Crystal	Theory	Barrier height for holes going from the film to the substrate [eV]
cubic Si(100) with a cubic Si(110) overlayer, lattice match 4	ML-r²SCAN+rVV10 with HSE06 band edges	-0.06